compound & method & remark & effective work function (EWF) [eV] \\
\hline
a-ZrO2–largely disordered AgCu interface, with 7 O/nm² at the interface & ML-r²SCAN & a learned potential made the glass; this method failed a lab check & 5.68 \\
a-ZrO2–CaZn interface & ML-r²SCAN & a learned potential made the glass; this method failed a lab check & 3.54 \\
a-HfO2–Ta3In interface & ML-r²SCAN & a learned potential made the glass; this method failed a lab check & 3.85 \\
a-SiO2–Lu3Zr interface & ML-r²SCAN & a learned potential made the glass; this method failed a lab check & 3.33 \\
GaMg on amorphous SiO2 & ML-r²SCAN & a learned potential made the glass; this method failed a lab check & 3.59 \\
a-HfO2–crystalline TaIrN2 interface & ML-r²SCAN & a learned potential made the glass; this method failed a lab check & 4.61 \\
a-HfO2–largely disordered Y3Pt interface & ML-r²SCAN & a learned potential made the glass; this method failed a lab check & 3.34 \\
a-HfSiO4–PbTa interface & ML-r²SCAN & a learned potential made the glass; this method failed a lab check & 4.41 \\
a-SiO2–Zr3Si interface & ML-r²SCAN & a learned potential made the glass; this method failed a lab check & 3.70 \\
a-ZrO2–crystalline V3Cd interface & ML-r²SCAN & a learned potential made the glass; this method failed a lab check & 3.70 \\
a-HfSiO4–BaCd interface & ML-r²SCAN & a learned potential made the glass; this method failed a lab check & 3.63 \\
a-HfO2–Fe3Zn interface & ML-r²SCAN & a learned potential made the glass; this method failed a lab check & 3.99 \\
a-SiO2–AlSn interface & ML-r²SCAN & a learned potential made the glass; this method failed a lab check & 4.19 \\
Hf3Ir on amorphous SiO2 & ML-r²SCAN & a learned potential made the glass; this method failed a lab check & 3.64 \\
a-HfSiO4–NiRu interface & ML-r²SCAN & a learned potential made the glass; this method failed a lab check & 4.60 \\
a-HfO2–crystalline Ru3Ni interface & ML-r²SCAN & a learned potential made the glass; this method failed a lab check & 4.57 \\
a-SiO2–largely disordered CaW interface & ML-r²SCAN & a learned potential made the glass; this method failed a lab check & 2.97 \\
a-HfO2–crystalline CdCr interface & ML-r²SCAN & a learned potential made the glass; this method failed a lab check & 3.85 \\
La3In on amorphous Al2O3 & ML-r²SCAN & a learned potential made the glass; this method failed a lab check & 3.39 \\
a-Al2O3–largely disordered AuZr interface, with 2 O/nm² at the interface & ML-r²SCAN & a learned potential made the glass; this method failed a lab check & 3.80 \\
a-ZrO2–CuCd interface & ML-r²SCAN & a learned potential made the glass; this method failed a lab check & 3.92 \\
a-Al2O3–largely disordered LaMo interface, with 4.5 O/nm² at the interface & ML-r²SCAN & a learned potential made the glass; this method failed a lab check & 2.97 \\
V3Zr on amorphous ZrO2 & ML-r²SCAN & a learned potential made the glass; this method failed a lab check & 3.77 \\
Al3Ga on amorphous Al2O3 & ML-r²SCAN & a learned potential made the glass; this method failed a lab check & 3.70 \\